Crystal  Space group  Method  Static dielectric constant
CaNdAgTe2Se  Cmcm  ML-r2SCAN and r2SCAN+rVV10  18.2